Estimates for ideal, clean interfaces

When tetragonal CuGaS2(110) on top of monoclinic Zn2V2O7(110) is calculated with ML-predicted r2SCAN+rVV10, the work of separation is 0.59 J/m².
When Cmcm LaRh(010) on Pm-3m PrCd(110) is calculated with ML-predicted r2SCAN+rVV10, the work of separation is 1.53 J/m².
When orthorhombic BaAg2(011) on top of cubic Mg2Ge(110) is calculated with ML-predicted r2SCAN+rVV10 (remark: this method failed a lab check: work of separation), the work of separation is 1.1 J/m².
When trigonal Sb2Te(0001) on top of cubic CoSi(100) is calculated with ML-predicted r2SCAN+rVV10, the work of separation is 1.19 J/m².
When M-LiTa3O8(010) on top of orthorhombic YF3(010) is calculated with ML-predicted r2SCAN+rVV10, the work of separation is 0.57 J/m².
When fcc Rh(111) on top of trigonal Ta2C(0001) is calculated with ML-predicted r2SCAN+rVV10, the work of separation is 6.32 J/m².
We ran ML-predicted r2SCAN+rVV10 on AlB2-type ThNi2(0001) on top of cubic YPt3(110) and found that its work of separation is 4.49 J/m².
When cubic Pd3Sn(110) on top of rhombohedral SmSI(0001) is calculated with ML-predicted r2SCAN+rVV10 (remark: this method failed a lab check: work of separation), the work of separation is 0.7 J/m².
We ran ML-predicted r2SCAN+rVV10 on cubic TbHg(100) on top of tetragonal LaCuOS(001) (remark: this method failed a lab check: work of separation) and found that its work of separation is 2.63 J/m².
We ran ML-predicted r2SCAN+rVV10 on B2 TiRe(100) on top of hexagonal NbSe2(0001) and found that its work of separation is 2.78 J/m².
We ran ML-predicted r2SCAN+rVV10 on B2 ErMg(111) on top of monoclinic Nb2Se(001) and found that its work of separation is 1.9 J/m².
We ran ML-predicted r2SCAN+rVV10 on Nb(110) on ZnAl2O4(001) (spinel structure) (remark: this method failed a lab check: a work of adhesion's change between two substrates) and found that its work of separation is 1.61 J/m².
We ran ML-predicted r2SCAN+rVV10 on β′-TaRu(111) on top of hexagonal ZrNi3(10-10) and found that its work of separation is 4.63 J/m².
When hexagonal Ti2GaC(0001) on top of tetragonal YB4(110) is calculated with ML-predicted r2SCAN+rVV10, the work of separation is 4.54 J/m².
When hexagonal Ti(0001) on top of cubic PbTe(110) is calculated with ML-predicted r2SCAN+rVV10 (remark: this method failed a lab check: work of separation), the work of separation is 2.05 J/m².
When fcc Pt(111) on top of Heusler Co2MnSn(100) is calculated with ML-predicted r2SCAN+rVV10, the work of separation is 4.73 J/m².